Machine-learning estimates, not calculations

TmAu(100)/RbO(013) stack / ML-estimated r²SCAN+rVV10 (remark: this method failed a lab check: work of separation) / interfacial work of separation: 0.55 J/m²
BaNb$_4$O$_6$(001)/CoSi(100) stack / ML-estimated r²SCAN+rVV10 / interfacial work of separation: 2.14 J/m²